Al2O3 (100) (β-gallia structure)/AgMg (110) interface / ML-r2SCAN+rVV10 with HSE06 band edges / Schottky barrier height for electrons 1.91 eV
hexagonal Ti4SnSb (P-6m2) / ML-r²SCAN / electrical resistivity at 300 K 69 micro-ohm cm
ZnS (110)–TiGa3 interface / ML-r²SCAN / interface energy E_int 0.87 J m⁻²
rhombohedral ordered Ga1.25Al1.75O4 (R3m) / ML-HSE06 / estimated band gap 3.72 eV